Neural-network predictions for possibly hypothetical materials.

single-layer Bi2Te3/Ti(11-20) by ML-r2SCAN+rVV10 with HSE06 band edges (remark: this method failed a lab check) → electron barrier -0.6 eV
single-layer ZrS3/Sn(100) by ML-r2SCAN+rVV10 with HSE06 band edges (remark: this method failed a lab check) → electron barrier 0.1 eV
monolayer BiOI on Os(0001) by ML-r2SCAN+rVV10 with HSE06 band edges (remark: this method failed a lab check) → electron barrier -0.5 eV
single-layer arsenene/NbN(100) by ML-r2SCAN+rVV10 with HSE06 band edges (remark: this method failed a lab check) → electron barrier 0.3 eV
single-layer SnO/Mg(10-10) by ML-r2SCAN+rVV10 with HSE06 band edges (remark: this method failed a lab check) → electron barrier 1.5 eV
single-layer ZrSe2/TaC(100) by ML-r2SCAN+rVV10 with HSE06 band edges (remark: this method failed a lab check) → electron barrier 0.2 eV
monolayer BiOCl on Ti2CCl2 by ML-r2SCAN+rVV10 with HSE06 band edges (remark: this method failed a lab check) → electron barrier 0.0 eV
single-layer ZrSe2/Ir(111) by ML-r2SCAN+rVV10 with HSE06 band edges (remark: this method failed a lab check) → electron barrier 0.5 eV
monolayer MoTe2 on 1T-TaS2 by ML-r2SCAN+rVV10 with HSE06 band edges (remark: this method failed a lab check) → electron barrier 1.2 eV
single-layer phosphorene/PdTe2 by ML-r2SCAN+rVV10 with HSE06 band edges (remark: this method failed a lab check) → electron barrier 0.8 eV
monolayer MoSe2 on Nb(110) by ML-r2SCAN+rVV10 with HSE06 band edges (remark: this method failed a lab check) → electron barrier 0.8 eV
single-layer SnS/Mo(111) by ML-r2SCAN+rVV10 with HSE06 band edges (remark: this method failed a lab check) → electron barrier 0.8 eV
single-layer GeSe/Hf(10-10) by ML-r2SCAN+rVV10 with HSE06 band edges (remark: this method failed a lab check) → electron barrier 1.0 eV
single-layer BiOBr/Td-MoTe2 by ML-r2SCAN+rVV10 with HSE06 band edges (remark: this method failed a lab check) → electron barrier -0.1 eV
monolayer GaSe on TiTe2 by ML-r2SCAN+rVV10 with HSE06 band edges (remark: this method failed a lab check) → electron barrier 1.6 eV
single-layer GaTe/Ti3C2Cl2 by ML-r2SCAN+rVV10 with HSE06 band edges (remark: this method failed a lab check) → electron barrier 1.0 eV